Approximate values: calculated results with some random noise added.

The segregation energy (from the interior of In0.5Ga0.5As) obtained with approximate DFT-r2SCAN for substitutional Zn on the Ga or In site at the In₀.₅Ga₀.₅As/InP(001) heterointerface (1.43 x 10^14 cm^-2) is 0.02 eV.
We report the approximate DFT-HSE06 segregation energy (from the interior of GaAs) for nitrogen substituted for arsenic at the interface of AlAs grown on GaAs(001) (1.56 x 10^14 cm^-2) as about -1.3 eV.
Going by approximate DFT-HSE06, the segregation energy (from the interior of Si0.5Ge0.5) for Cu in an interfacial interstitial site of the Si₀.₅Ge₀.₅/Si(110) heterostructure (1.19 x 10^14 cm^-2) (remark: the alloy is an ordered stand-in) should be -0.18 eV.
For the segregation energy (from the interior of GaSb) for H as an interstitial at the interface of InAs on GaSb(001) (1.33×10¹⁴ per cm²), the approximate DFT-r2SCAN value is -0.03 eV.
Next is interstitial Cu at the Si/Si₀.₇₅Ge₀.₂₅(001) interface (1.66 x 10^14 cm^-2) (remark: the alloy is an ordered stand-in), where approximate DFT-r2SCAN puts the segregation energy (from the interior of Si) at about 0.03 eV.
